Estimated by a model fitted to DFT

ZnSe (110) covered by Sr<sub>2</sub>NI (0001) | surrogate r2SCAN+rVV10 | work of separation: 0.2 J/m^2
Bi<sub>2</sub>TeO<sub>6</sub> (010) covered by rhombohedral LaAlO<sub>3</sub> (01-12) | surrogate r2SCAN+rVV10 | work of separation: 1.9 J/m^2
Si<sub>2</sub>N<sub>2</sub>O (100) covered by Ti<sub>2</sub>O<sub>3</sub> (01-12) | surrogate r2SCAN+rVV10 (remark: this method failed a lab check: work of separation) | work of separation: 3.1 J/m^2
SrTiO<sub>3</sub> (110) covered by VFeSb (110) | surrogate r2SCAN+rVV10 | work of separation: 2 J/m^2
P6/mmm YB2(10-10) on P-3m1 MgBr2(0001) | surrogate r2SCAN+rVV10 (remark: this method failed a lab check: work of separation) | work of separation: 0.5 J/m^2
BaZnOS (010) covered by YInO<sub>3</sub> (10-10) | surrogate r2SCAN+rVV10 | work of separation: 0.7 J/m^2
C40-structured VSi<sub>2</sub> (11−21) covered by Li (110) | surrogate r2SCAN+rVV10 (remark: this method has passed no lab check, and failed one on pairs that react) | work of separation: 1.7 J/m^2
BaGeO<sub>3</sub> (001) covered by ThTe (111) | surrogate r2SCAN+rVV10 (remark: this method failed a lab check: work of separation) | work of separation: 1.4 J/m^2
TiC (100) covered by cubic La (111) | surrogate r2SCAN+rVV10 | work of separation: 2.5 J/m^2
Mo (100) covered by Fe<sub>3</sub>Al<sub>2</sub>Si<sub>4</sub> (001) | surrogate r2SCAN+rVV10 | work of separation: 5 J/m^2
film of AgCuS (110) on RbLaS2 (10-11) | surrogate r2SCAN+rVV10 | work of separation: 0.7 J/m^2
BiCuS<sub>2</sub> (001) covered by HfRu (100) | surrogate r2SCAN+rVV10 (remark: this method failed a lab check: work of separation) | work of separation: 3.4 J/m^2
HfO<sub>2</sub> (001) (Pbca) covered by Nb<sub>3</sub>Al<sub>2</sub>C (100) | surrogate r2SCAN+rVV10 (remark: this method failed a lab check: work of separation) | work of separation: 2.3 J/m^2
InS (101) covered by CoSi (111) | surrogate r2SCAN+rVV10 (remark: this method failed a lab check: work of separation) | work of separation: 2.1 J/m^2
monoclinic tungsten trioxide-structured WO<sub>3</sub> (−101) covered by CoAl (110) | surrogate r2SCAN+rVV10 (remark: this method failed a lab check: a work of adhesion's change between two substrates) | work of separation: 1.1 J/m^2
K<sub>2</sub>SiF<sub>6</sub> (110) covered by CaNb<sub>2</sub>O<sub>6</sub> (100) | surrogate r2SCAN+rVV10 | work of separation: 0.5 J/m^2
Co<sub>2</sub>AlSi<sub>2</sub> (0001) covered by RuAl (100) | surrogate r2SCAN+rVV10 | work of separation: 5.4 J/m^2
LuVO<sub>4</sub> (110) covered by TaC (100) | surrogate r2SCAN+rVV10 (remark: this method failed a lab check: work of separation) | work of separation: 1.2 J/m^2
ScPt<sub>3</sub> (100) covered by NbIr<sub>3</sub> (110) | surrogate r2SCAN+rVV10 | work of separation: 5.1 J/m^2
P63/mmc CuS(0001) on Fm-3m LaBi(100) | surrogate r2SCAN+rVV10 | work of separation: 1.3 J/m^2
Zr<sub>5</sub>Al<sub>3</sub>C (10-10) covered by Cu<sub>3</sub>Sn (001) | surrogate r2SCAN+rVV10 | work of separation: 2.6 J/m^2
VN (100) covered by Ni<sub>5</sub>Ge<sub>3</sub> (100) | surrogate r2SCAN+rVV10 | work of separation: 2.4 J/m^2
cubic CdS (110) covered by TaAs (001) | surrogate r2SCAN+rVV10 (remark: this method failed a lab check: work of separation) | work of separation: 1.9 J/m^2
Pnma MoGe2(001) on R-3m KYS2(0001) | surrogate r2SCAN+rVV10 (remark: this method failed a lab check: work of separation) | work of separation: 0.5 J/m^2